Machine-learning estimates, not calculations

## MoB2(01-12) on a Nb5Si3(110) substrate
ML-r²SCAN+rVV10 results
work of separation W_sep: 5.04 J/m2

## I4/mmm Ba2ZrO4(001) on Cmc21 Cs2S3(110)
ML-r²SCAN+rVV10 results
work of separation W_sep: 0.24 J/m2

## R-3m CuAlO2(11-20) on Cmc21 Ge2ON2(100)
ML-r²SCAN+rVV10 results
work of separation W_sep: 1.72 J/m2

## P-6m2 MoP(10-10) on R3m MoS2(0001)
ML-r²SCAN+rVV10 results
remark: this method failed a lab check: work of separation
work of separation W_sep: 0.37 J/m2